Predictions of a model fitted to DFT for possibly hypothetical materials (not first-principles results)

* amorphous As27S73: ML-HSE (remark: a learned potential made the glass) predicted band gap excluding tail states 2.82 eV